Estimated by a model fitted to DFT

ML-predicted HSE predicts that a complex of sodium replacing gallium and phosphorus replacing nitrogen (Na_Ga–P_N) in GaN (gallium nitride) has an E_b (positive = bound) for Na_Ga′′ + P_N^{×} → (Na_Ga-P_N)′′ of -0.22 eV.
estimated HSE gives a complex of bromine replacing carbon and the hydrogen interstitial (Br_C–H_i) in 4H-silicon carbide in P6_3mc an E_b (positive = bound) for Br_C^{•••} + H_i^{•} → (Br_C-H_i)^{••••} of -1 eV.
ML-HSE gives a complex of fluorine replacing oxygen and selenium replacing oxygen (F_O–Se_O) in m-hafnium oxide an E_b (positive = bound) for neutral pair from neutral constituents of 0.51 eV.
ML-predicted r²SCAN gives Pd_i migration in AlN (aluminum nitride) (q = +2) a migration barrier of 1.45 eV.
surrogate HSE gives a complex of beryllium replacing tungsten and fluorine replacing sulfur (Be_W–F_S) in 2H-tungsten disulfide an E_b (positive = bound) for neutral pair from neutral constituents of 2.09 eV.
ML-predicted r²SCAN predicts that the tin–vacancy pair moving on the magnesium sublattice in MgO (magnesium oxide) (q = -2) has a migration barrier of 2.38 eV.
surrogate HSE predicts that C on Si's site next to Te on O's site in α-quartz SiO2 in P3221 has an E_b (positive = bound) for C_Si′′ + Te_O^{×} → (C_Si-Te_O)′′ of 2.9 eV.
surrogate HSE predicts that Ta on Hf's site next to Zr on Hf's site in HfZrO4 in Pc (an ordered alloy) has an E_b (positive = bound) for Ta_Hf^{×} + Zr_Hf^{×} → (Ta_Hf-Zr_Hf)^{×} of 0.05 eV.